Learned estimates of DFT results for materials that may not exist (not calculations):

- AgMg(110)/Sc2O3(110) stack: ML-r2SCAN+rVV10 (remark: this method failed a lab check) interfacial cleavage energy 1.03 J m⁻²
- Zn(0001)/Mo2C(111) stack: ML-r2SCAN+rVV10 (remark: this method failed a lab check) interfacial cleavage energy 2.68 J m⁻²
- Al3Sc(111) on SrF2(111) (fluorite structure): ML-r2SCAN+rVV10 (remark: this method failed a lab check) interfacial cleavage energy 0.49 J m⁻²
- Zn(0001)/α-cristobalite-type SiO2(001) stack: ML-r2SCAN+rVV10 (remark: this method failed a lab check) interfacial cleavage energy 0.98 J m⁻²
- Y(0001)/MgTiO3(10−14) stack: ML-r2SCAN+rVV10 (remark: this method failed a lab check) interfacial cleavage energy 2.21 J m⁻²
- Ir(111) on TeO2(100) (paratellurite structure): ML-r2SCAN+rVV10 (remark: this method failed a lab check) interfacial cleavage energy 0.90 J m⁻²
- In(101)/NiSi(210) stack: ML-r2SCAN+rVV10 (remark: this method failed a lab check) interfacial cleavage energy 1.82 J m⁻²
- TiN(001)/MgGa2O4(001) stack: ML-r2SCAN+rVV10 (remark: this method failed a lab check) interfacial cleavage energy 1.25 J m⁻²
- Na(110) on MgTiO3(10−14) (ilmenite structure): ML-r2SCAN+rVV10 (remark: this method failed a lab check) interfacial cleavage energy 0.70 J m⁻²
- Ag(001) on TiN(110) (rock salt structure): ML-r2SCAN+rVV10 (remark: this method failed a lab check) interfacial cleavage energy 1.98 J m⁻²
- Na(110)/TaC(001) stack: ML-r2SCAN+rVV10 (remark: this method failed a lab check) interfacial cleavage energy 0.92 J m⁻²
- K(110) on Sr2TiO4(001) (K2NiF4 structure): ML-r2SCAN+rVV10 (remark: this method failed a lab check) interfacial cleavage energy 0.37 J m⁻²
- Sb(0001)/WC-terminated W2C(110) stack: ML-r2SCAN+rVV10 (remark: this method failed a lab check) interfacial cleavage energy 1.78 J m⁻²
- Re(0001)/NiSi2(110) stack: ML-r2SCAN+rVV10 (remark: this method failed a lab check) interfacial cleavage energy 4.20 J m⁻²
- Au(001) on MgF2(110) (rutile structure): ML-r2SCAN+rVV10 (remark: this method failed a lab check) interfacial cleavage energy 0.49 J m⁻²
- K(110)/LaOCl(001) stack: ML-r2SCAN+rVV10 (remark: this method failed a lab check) interfacial cleavage energy 0.20 J m⁻²
- Cu(001) on CaF2(110) (fluorite structure): ML-r2SCAN+rVV10 (remark: this method failed a lab check) interfacial cleavage energy 0.53 J m⁻²
- NiAl(110)/ZnTiO3(10−14) stack: ML-r2SCAN+rVV10 (remark: this method failed a lab check) interfacial cleavage energy 1.22 J m⁻²
- Ni(111)/corundum-type In2O3(0001) stack: ML-r2SCAN+rVV10 (remark: this method failed a lab check) interfacial cleavage energy 1.47 J m⁻²
- Ru(0001)/Sn-terminated Ti2SnC(0001) stack: ML-r2SCAN+rVV10 (remark: this method failed a lab check) interfacial cleavage energy 3.60 J m⁻²
- Bi(0001) on YB-ended YB2(11−21) (aluminium diboride structure): ML-r2SCAN+rVV10 (remark: this method failed a lab check) interfacial cleavage energy 1.27 J m⁻²
- CoAl(110) on HfC(110) (rock salt structure): ML-r2SCAN+rVV10 (remark: this method failed a lab check) interfacial cleavage energy 4.07 J m⁻²
- TiAl(101)/O-terminated PtCoO2(0001) stack: ML-r2SCAN+rVV10 (remark: this method failed a lab check) interfacial cleavage energy 4.99 J m⁻²
- Mo(110)/La2SiO5(100) stack: ML-r2SCAN+rVV10 (remark: this method failed a lab check) interfacial cleavage energy 1.32 J m⁻²